crystal; space group; theory; remark; result
orthorhombic YGe3 (010)/hexagonal Li3N (10-10) interface; -; ML-r²SCAN+rVV10 with HSE06 band edges; this method failed a lab check; Schottky barrier to the conduction band 0.3 eV
CuZn (110) in contact with AlF3 (01−12); -; ML-r²SCAN+rVV10; this method failed a lab check; interface separation energy 0.4 J/m^2
amorphous Ge22Te30Se48 (at.%); -; ML-r²SCAN+rVV10; a learned potential made the glass; density 4.7 g/cm3
Ba4TeGeAt2; P2/m, No. 10; ML-HSE06; -; predicted band gap 0.4 eV